Surrogate-model predictions

film of Sr(001) on Ti-terminated Ti2AlC(0001); ML-estimated r²SCAN+rVV10 (remark: this method has passed no lab check, and failed one on pairs that react); work of interfacial separation per unit area 1.7 J/m²
Ta2N(10-10)/Nb3Te4(10-10) stack; ML-estimated r²SCAN+rVV10; interface separation energy 2.8 J/m²
MoN(10-10)/AgAlS2(101) stack; ML-estimated r²SCAN+rVV10 (remark: this method failed a lab check: work of separation); interface separation energy 1.5 J/m²
HoTl(100)/SiC(100) (F-43m) stack; ML-estimated r²SCAN+rVV10 (remark: this method failed a lab check: work of separation); interface separation energy 4.4 J/m²